triclinic La₈V₇WO₃₂ (space group P1) by ML-r2SCAN meta-GGA -> largest squared electromechanical coupling factor for thickness-shear vibration 1.6 %
monoclinic tellurium disulfide (space group P2₁) by ML-r²SCAN+rVV10 and r²SCAN -> largest squared electromechanical coupling factor for thickness-shear vibration 28.3 %
cubic MgCd₃Te₄ (space group P-43m) by ML-r²SCAN+rVV10 and r²SCAN -> largest squared electromechanical coupling factor for thickness-shear vibration 0.7 %
tetragonal GaTeSbO₆ (space group P4₂nm) by ML-r²SCAN and HSE06 -> largest squared electromechanical coupling factor for thickness-shear vibration 0.6 %
MgZnGe2As4 (space group I-4) by ML-r2SCAN meta-GGA -> largest squared electromechanical coupling factor for thickness-shear vibration 0.1 %
tetragonal GeTeSe (space group P-4) by ML-r²SCAN+rVV10 and r²SCAN -> largest squared electromechanical coupling factor for thickness-shear vibration 0.9 %
monoclinic SrAg₂F₁₂ (space group C2) by ML-r²SCAN+rVV10 and r²SCAN -> largest squared electromechanical coupling factor for thickness-shear vibration 4.6 %
Sr5Ru3H16 (space group C2) by ML-r2SCAN meta-GGA -> largest squared electromechanical coupling factor for thickness-shear vibration 1.8 %
hexagonal InSb₃Se₄ (space group P6₃mc) by ML-r²SCAN+rVV10 and r²SCAN -> largest squared electromechanical coupling factor for thickness-shear vibration 3.7 %
GaBN2 (space group P3m1) by ML-r2SCAN meta-GGA -> largest squared electromechanical coupling factor for thickness-shear vibration 2.6 %
monoclinic LiCuSnS₃ (space group Cc) by ML-r2SCAN meta-GGA -> largest squared electromechanical coupling factor for thickness-shear vibration 1.9 %
tetragonal CdZnSi₂As₄ (space group I-4) by ML-r2SCAN meta-GGA -> largest squared electromechanical coupling factor for thickness-shear vibration 0.1 %
tetragonal SrCdSi₂As₄ (space group I-4) by ML-r2SCAN meta-GGA -> largest squared electromechanical coupling factor for thickness-shear vibration 16.1 %
tetragonal MgAl₂Se₄ (space group I-4) by ML-r²SCAN+rVV10 and r²SCAN -> largest squared electromechanical coupling factor for thickness-shear vibration 2.0 %
AgGaTeSe (space group I212121) by ML-r²SCAN+rVV10 and r²SCAN -> largest squared electromechanical coupling factor for thickness-shear vibration 2.0 %
orthorhombic AgInTeSe (space group I2₁2₁2₁) by ML-r²SCAN+rVV10 and r²SCAN -> largest squared electromechanical coupling factor for thickness-shear vibration 1.6 %